At the ML-DFT (r2SCAN) level, Nd2Mo3O12(010) surface (C2/c) (remark: 4f levels left out) shows a predicted gap at face of 3.7 eV.